Task: estimate the ML-r²SCAN result for Sn₂Pd₅ (P1̄, no. 2).
Answer: min. plasma freq. 4.28 eV

Q: What does ML-r²SCAN give for La2Ir3 (Cmce)?
A: The min. plasma freq. is 1.78 eV.

Task: estimate the ML-r²SCAN result for In₅YSc₆ (Immm, no. 71).
Answer: min. plasma freq. 1.97 eV

Q: What does ML-r²SCAN give for SnNiRh (Pmma, no. 51)?
A: The min. plasma freq. is 2.55 eV.

Q: What does ML-r²SCAN give for La2Pt4ZnSb3 (P-4m2)?
A: The min. plasma freq. is 3.10 eV.

Task: estimate the ML-r²SCAN result for Ru₅WHf₂B₂ (P4/mbm, no. 127).
Answer: min. plasma freq. 1.53 eV

Task: estimate the ML-r²SCAN result for LiHf2AgGePd7 (P-3).
Answer: min. plasma freq. 3.00 eV

Q: What does ML-r²SCAN give for Pd₈GaBi₂ (P4/mmm, no. 123)?
A: The min. plasma freq. is 2.79 eV.

Q: What does ML-r²SCAN give for Ir₄RbAs₂ (P2₁2₁2₁, no. 19)?
A: The min. plasma freq. is 0.82 eV.

Q: What does ML-r²SCAN give for Al₃₉Ti₁₉Zr₂ (Pmm2, no. 25)?
A: The min. plasma freq. is 1.67 eV.

Q: What does ML-r²SCAN give for AuRh₅Cr₅ (C2/m, no. 12)?
A: The min. plasma freq. is 2.23 eV.

Task: estimate the ML-r²SCAN result for Ru₂Cr₃V₃Hf₄ (I4/mmm, no. 139).
Answer: min. plasma freq. 1.63 eV

Task: estimate the ML-r²SCAN result for La₂Sc₂Ge₃Mo₂N (Pm, no. 6).
Answer: min. plasma freq. 1.34 eV

Q: What does ML-r²SCAN give for RuMoV₆ (Amm2, no. 38)?
A: The min. plasma freq. is 5.05 eV.

Task: estimate the ML-r²SCAN result for CoNi2Pt (C2).
Answer: min. plasma freq. 5.20 eV

Task: estimate the ML-r²SCAN result for Ga₅Ir₂Y (Immm, no. 71).
Answer: min. plasma freq. 4.18 eV